Estimates from a network trained on simulations for real and hypothetical materials (not simulated directly)

Crystal	Method	Remark	Young's modulus [GPa]
a-Nb₀.₄₉B₀.₂₉Hf₀.₂₂	ML-DFT-r2SCAN	a learned potential made the glass; the modulus is about 15% above a fully relaxed glass's	158
melt-quenched amorphous Hf₀.₈₃Sr₀.₁₇Ox	ML-r2SCAN+rVV10	a learned potential made the glass	126